Surrogate-model predictions

Calculations on Se on interstitial sites in the 0 charge state in ZnO (P63mc) (wurtzite) with ML-predicted r2SCAN yield a hopping barrier for long-range diffusion of 0.86 eV.
With surrogate HSE06, we obtain for the B_Ge-P_Ge complex in zinc-blende SiGe (F-43m) (an ordered alloy) a binding energy for all-neutral constituents of 1.3 eV.
With ML-predicted HSE06, we obtain for Cu occupying one C site directly beside an interstitial Fe atom in 4H-SiC (P63mc) an equilibrium binding energy at the conduction band's bottom of 1.21 eV.
Calculations on interstitial Cr next to interstitial vanadium (V, which isn't a vacancy) in diamond cubic Si (Fd-3m) with ML-estimated HSE (remark: shallow levels aren't counted) yield a (0/+1) donor level above the valence band of 1.06 eV.
With ML-HSE06, we obtain for B at a site normally held by Al and substitutional Mn on the Al site on neighbouring sites in wurtzite AlN (P63mc) (remark: shallow levels aren't counted) a (+2/+1) level measured from the valence band maximum of 0.84 eV.
With ML-predicted HSE06, we obtain for the F_i defect and Ag at a site normally held by Zn side by side in zinc-blende ZnS (remark: shallow levels aren't counted) a transition level above valence band (-1/-2) of 1.25 eV.
With ML-estimated HSE06, we obtain for the nearest-neighbour configuration of the Zn_Ga substitutional defect and the Ge-on-Ga substitution in monoclinic Ga2O3 a stabilization energy of the pair in Ge_Ga(+1) + Zn_Ga(0) → Ge_Ga–Zn_Ga(+1) of 0.15 eV.
Calculations on a complex of one N atom in place of a host O atom and the C_Zr substitutional defect at nearest-neighbour separation in baddeleyite (ZrO2) with ML-predicted HSE06 (remark: shallow levels aren't counted) yield a ε(+5/+4) − E_V of 0.96 eV.
With surrogate HSE06, we obtain for P occupying one La site immediately neighbouring Nb at a site normally held by La in hexagonal La2O3 (remark: shallow levels aren't counted) a ε(0/-2) − E_V of 4.25 eV.
Calculations on Ga replacing a Sn atom beside C substituting for Sn in rutile SnO2 with ML-HSE06 yield a binding energy evaluated at mid-gap of 0.3 eV.
With estimated HSE06, we obtain for P substituting for As paired with a Re atom occupying a Ga site in CuAu-type InGaAs2 (an ordered alloy) (remark: shallow levels aren't counted) a ε(+1/0) − E_V of 0.37 eV.
Calculations on Ca on Al's site next to F on O's site in α-Al2O3 with ML-estimated HSE06 yield a pair binding energy (Ca_Al(-1) + F_O(+1) → Ca_Al–F_O(0)) of 0.96 eV.
With surrogate r2SCAN, we obtain for interstitial Ti [0] in CdTe (zinc-blende) a diffusion barrier of 0.83 eV.
With ML-estimated HSE06, we obtain for Hf on the Ga sublattice adjacent to a single Y atom replacing Ga in wurtzite GaN a binding energy with pair and constituents neutral of 0.07 eV.
With ML-predicted HSE06, we obtain for the 1NN complex of Mg on the Hf sublattice with a single K interstitial in monoclinic HfO2 a binding energy with the Fermi level at mid-gap of 1.27 eV.
Calculations on interstitial Si [+2] in AlAs (F-43m) (zinc-blende) with surrogate r2SCAN yield a kinetic barrier to long-range diffusion of 1.06 eV.
With ML-HSE06, we obtain for Mg on Si's site next to N on O's site in hafnon (HfSiO4) a binding energy (positive if they attract) (Mg_Si(0) + N_O(+5) → Mg_Si–N_O(+5)) of 4.05 eV.
Calculations on vacancy-assisted Hf on B sites (with V_B) in charge state 0 in BAs (zinc-blende) with surrogate r2SCAN yield an activation energy for migration of 4.1 eV.
Calculations on O on the N sublattice in the first coordination shell of Sc occupying one B site in bulk hexagonal BN with surrogate HSE06 yield a binding energy at E_F = the valence band's top of 1.53 eV.
With ML-hybrid DFT (HSE06), we obtain for a pair made of Cl at a substitutional site and vanadium in an interstitial position in cubic diamond (carbon) (remark: shallow levels aren't counted) a (−2/−1) double acceptor level above the valence band of 5.2 eV.
With ML-predicted r2SCAN, we obtain for H on interstitial sites, q = -1 in SiO2 (α-quartz) a migration energy of 0.74 eV.
Calculations on As on Si's site next to P on N's site in β-Si3N4 (P63/m) with estimated HSE06 (remark: shallow levels aren't counted) yield a ε(+2/+1) − E_V of 0.01 eV.
With ML-r2SCAN, we obtain for interstitial Br atoms carrying total charge -1 in WS2 (bulk 2H) a migration energy of 1.02 eV.
Calculations on La on Si's site next to a vacancy of O in orthorhombic Si2N2O with surrogate HSE06 yield a defect-pair binding energy for La_Si(-1) + v_O(-1) → La_Si–v_O(-2) of 0.82 eV.